- sodium fluoride (100) grown on BaCu2O2 (100): ML-r2SCAN+rVV10 with HSE06 band edges valence offset (film less substrate) -4.47 eV
- Li2ZrMoO6 (space group R3): ML-PBEsol+U static dielectric constant 36.7
- ordered Cs0.5KRb0.5MnZnI6 (space group P1): ML-DFT (r2SCAN) hole mass 2.95 m_e
- Sr7LaGeAs7 (space group P213): ML-HSEsol formation energy -1.31 eV per atom
- a-Zr0.58Ba0.23Si0.19O1.77: ML-r2SCAN with HSE06's shift (remark: a learned potential made the glass; this method failed a lab check) estimated Tauc gap 5.38 eV
- a-Zr0.51Ti0.19Si0.17Hf0.13O2: ML-r2SCAN+rVV10 (remark: a learned potential made the glass) formation energy -3.48 eV/atom
- Ba4SrBi3O12(211) slab (space group Im-3m): ML-DFT (r2SCAN) work function 3.96 eV
- Mg3Si4O10F2 (space group Cc): ML-r2SCAN+rVV10 shear modulus 44.7 GPa